Rough figures, taken from calculations and perturbed at random

monoclinic HfO₂ (space group No. 14), Sc_Hf–V_O
functional: approximate DFT-HSE06
pairing energy (Sc_Hf⁰ + V_O⁺² → (Sc_Hf–V_O)⁺², positive means attraction): 0.63 eV